Approximate values from a learned model for possibly hypothetical materials

We ran an ML model of the study of a defect (r²SCAN, against HSE06's band edges) on N on Ge's site in Ga8SiGeS8 (space group Pa-3) (remark: further charges may be stable) and found that its defect formation energy (DFE) with EF at the center of the band gap, under defect-favoring growth conditions is 2.88 eV.
When fluorine replacing oxygen in RbTaO3 (space group C2/m, no. 12) (optimal growth conditions for forming the defect) is calculated with ML-r²SCAN with HSE06 band edges (remark: further charges may be stable), the defect formation energy at mid-gap is -0.98 eV.
When the oxygen vacancy in CaMgO2 (space group P4/n, no. 85) (optimal growth conditions for forming the defect) is calculated with ML-r²SCAN with HSE06 band edges (remark: further charges may be stable), the defect formation energy at mid-gap is -0.14 eV.
When Tb on Sr's site in Sr2DyNbO6 (space group P21/c) (in the growth that favours it most) is calculated with ML-r²SCAN with HSE06 band edges (remark: further charges may be stable), the defect formation energy at mid-gap is -1.00 eV.
When nickel replacing indium in In2SnO5 (space group Cmcm, no. 63) (optimal growth conditions for forming the defect) is calculated with ML-r²SCAN with HSE06 band edges (remark: further charges may be stable), the defect formation energy at mid-gap is 1.12 eV.
We ran ML-r²SCAN with HSE06 band edges on fluorine replacing oxygen in TiO2 (space group I41/amd, no. 141) (optimal growth conditions for forming the defect) (remark: further charges may be stable) and found that its defect formation energy at mid-gap is -1.78 eV.
We ran ML-r²SCAN+rVV10 with HSE06 band edges on niobium replacing gallium in InGaAlSb3 (space group Imm2, no. 44) (optimal growth conditions for forming the defect) (remark: further charges may be stable) and found that its defect formation energy at mid-gap is 2.38 eV.
We ran ML-r²SCAN+rVV10 with HSE06 band edges on carbon replacing antimony in GeSb4S7 (space group P21/m, no. 11) (optimal growth conditions for forming the defect) (remark: further charges may be stable) and found that its defect formation energy at mid-gap is 2.25 eV.
When F on O's site in BaGeO3 (space group P212121) (in the growth that favours it most) is calculated with ML-r²SCAN with HSE06 band edges (remark: further charges may be stable), the defect formation energy at mid-gap is 0.51 eV.
When Te on I's site in Al16P8I13Cl11 (space group P1) is calculated with an ML model of the study of a defect (r²SCAN, against HSE06's band edges) (remark: further charges may be stable), the defect formation energy (DFE) with EF at the center of the band gap, under defect-favoring growth conditions is 0.63 eV.
When cadmium on the zinc site in CdZn3S4 (space group P-43m, no. 215) (optimal growth conditions for forming the defect) is calculated with ML-r²SCAN with HSE06 band edges (remark: further charges may be stable), the defect formation energy at mid-gap is 0.05 eV.
When Sb vacancy in ZnSb2 (space group P43212) (in the growth that favours it most) is calculated with ML-r²SCAN+rVV10 with HSE06 band edges (remark: further charges may be stable), the defect formation energy at mid-gap is 1.99 eV.
When interstitial H in CuBe2AlTe4 (space group I-42m) is calculated with an ML model of the study of a defect (r²SCAN+rVV10, against HSE06's band edges) (remark: further charges may be stable), the defect formation energy (DFE) with EF at the center of the band gap, under defect-favoring growth conditions is 1.44 eV.
We ran ML-r²SCAN+rVV10 with HSE06 band edges on P on Te's site in Ge2TeSe (space group Pm) (in the growth that favours it most) (remark: further charges may be stable) and found that its defect formation energy at mid-gap is 0.17 eV.
When N on S's site in RbBS2 (space group R-3c) (in the growth that favours it most) is calculated with ML-r²SCAN+rVV10 with HSE06 band edges (remark: further charges may be stable), the defect formation energy at mid-gap is 2.60 eV.
When indium on the aluminum site in In7AlP8 (space group F-43m, no. 216) (optimal growth conditions for forming the defect) is calculated with ML-r²SCAN with HSE06 band edges (remark: further charges may be stable), the defect formation energy at mid-gap is -0.13 eV.
When the zinc vacancy in ZnAl2O4 (space group Fd-3m, no. 227) is calculated with an ML model of the study of a defect (r²SCAN, against HSE06's band edges, with one trapped carrier's self-interaction removed) (remark: further charges may be stable), the defect formation energy (DFE) with EF at the center of the band gap, under defect-favoring growth conditions is 2.28 eV.
We ran an ML model of the study of a defect (r²SCAN, against HSE06's band edges) on a ruthenium interstitial in Sr2HfGeO6 (space group I4/m, no. 87) (remark: further charges may be stable) and found that its defect formation energy (DFE) with EF at the center of the band gap, under defect-favoring growth conditions is 6.93 eV.
When samarium replacing mercury in HgCd3S4 (space group P-43m, no. 215) is calculated with an ML model of the study of a defect (r²SCAN+rVV10, against HSE06's band edges) (remark: further charges may be stable), the defect formation energy (DFE) with EF at the center of the band gap, under defect-favoring growth conditions is 0.86 eV.
We ran ML-r²SCAN with HSE06 band edges on hydrogen on the beryllium site in BeMnSiO4(OH) (space group P21/c, no. 14) (optimal growth conditions for forming the defect) (remark: further charges may be stable) and found that its defect formation energy at mid-gap is 0.89 eV.
When S on Si's site in KTaSiS5 (space group P-1) (in the growth that favours it most) is calculated with ML-r²SCAN with HSE06 band edges (remark: further charges may be stable), the defect formation energy at mid-gap is 1.29 eV.
We ran ML-r²SCAN with HSE06 band edges on zirconium replacing lanthanum in BaLa2O4 (space group Fd-3m, no. 227) (optimal growth conditions for forming the defect) (remark: further charges may be stable) and found that its defect formation energy at mid-gap is -0.74 eV.
We ran ML-r²SCAN with HSE06 band edges on an oxygen interstitial in NaMgP3O9 (space group P-6c2, no. 188) (optimal growth conditions for forming the defect) (remark: further charges may be stable) and found that its defect formation energy at mid-gap is 2.10 eV.
We ran ML-r²SCAN with HSE06 band edges on sulfur on the tantalum site in KLiCuTaS4 (space group Ama2, no. 40) (optimal growth conditions for forming the defect) (remark: further charges may be stable) and found that its defect formation energy at mid-gap is 1.75 eV.